The following values are all machine-learning estimates of the named functional's results, rather than calculations or measurements. Some random noise has been added.

Turning to a vacancy with two S and one As on neighbouring lattice sites in silicon, the ML-predicted HSE06 cluster binding energy (isolated neutral vacancy and dopants minus the neutral cluster) amounts to 7.4 eV.
The neutral-interstitial binding energy that ML-predicted HSE06 assigns to the complex formed when the B_i defect joins a vacancy whose nearest neighbours include three As in diamond cubic silicon is 4.77 eV.
The ML-predicted HSE06 value of the binding energy (positive if they attract) (between neutral defects) for Sc on Ge's site next to interstitial Zr in zinc-blende SiGe (F-43m, an ordered alloy) is 2.0 eV.
Note on a niobium–oxygen defect pair (Nb_i–O_Ge) in zinc-blende Si0.5Ge0.5 (ordered mixed crystal): binding energy of the complex (neutral defects, positive = bound) with ML-predicted HSE06 is 2.02 eV.
Our ML-predicted HSE06 estimate of the total binding energy (fully separated minus clustered, neutral charge states throughout) for a cluster of one Zn and one N substituted next to a vacancy in silicon is 3.9 eV.
The cluster binding energy (isolated neutral vacancy and dopants minus the neutral cluster) obtained with ML-predicted HSE06 for a vacancy whose nearest neighbours include one Sb and one Si in diamond-cubic germanium (Fd-3m) is about 1.62 eV.
We report the ML-predicted HSE06 total cluster binding energy for a cluster of two Sn and two In substituted next to a vacancy in diamond-cubic Ge (Fd-3m) (remark: all defects neutral) as 3.0 eV.
For the total cluster binding energy of the Al2BiV cluster in diamond-cubic Ge (remark: all defects neutral), ML-predicted HSE06 yields 2.9 eV.
ML-predicted HSE06 predicts the pair binding energy (neutral defects, energy released on pairing) for a substitutional vanadium impurity at the Ge site paired with a substitutional Ba impurity at the Ge site in zincblende SiGe (#216, alloy in an ordered configuration) to be about 1.97 eV.
System: the aluminum–gallium complex (Al_Ge–Ga_Ge) in α-germanium; functional: ML-predicted HSE06; binding energy (positive if they attract) (between neutral defects): 0.3 eV.
Using ML-predicted HSE06, we find that the binding energy (positive if they attract) (between neutral defects) for the Ca_{Si}–Mg_{Ge} complex in zinc-blende Si0.5Ge0.5 (alloy with ordered site occupancy) is 2.5 eV.
Result for the complex formed by a substitutional Y impurity and a substitutional S impurity (YGe–SGe) in diamond-cubic germanium, ML-predicted HSE06 level, binding energy (positive if they attract) (between neutral defects): 2.67 eV.
The ML-predicted HSE06 number for the binding energy (positive if they attract) (between neutral defects) of the complex formed by C at an interstitial site and Ti at an interstitial site in Si is 1.6 eV.
With the ML-predicted HSE06 functional, the binding energy (positive if they attract) (between neutral defects) for Re incorporated on the Ge sublattice adjacent to B incorporated on the Si sublattice in zinc-blende SiGe (F4̄3m, ordered alloy structure) works out to 0.5 eV.
Within ML-predicted HSE06, the total association energy (energy released when the vacancy and all dopants come together, all species neutral) for the Sb3SeV cluster in diamond-cubic Ge (Fd-3m) comes to about 6.3 eV.
